Approximate values from a learned model for known or invented materials (not simulated directly):

Ti₁₁AsO₂₄ (P1) by ML-r2SCAN+U and HSE06 -> largest harvesting figure 5.3 GPa
Bi₄Te₃O₃ (Cm) by ML-r2SCAN+rVV10 and r2SCAN -> largest harvesting figure 3.5 GPa
As4Te3Se3 (R3m) by ML-r2SCAN+rVV10 and r2SCAN -> largest harvesting figure 2.4 GPa
CuAlTeSe (Cc) by ML-r2SCAN -> largest harvesting figure 0.0 GPa